{"formula": "Cl6Hg2Zn", "sg": "Pnn2", "xc": "ML-r2SCAN+rVV10", "predicted SOC-corrected minimum direct gap [eV]": 2.87}
{"formula": "B4N2O3", "sg": "Cm", "xc": "ML-HSE06 hybrid DFT", "predicted SOC-corrected minimum direct gap [eV]": 6.58}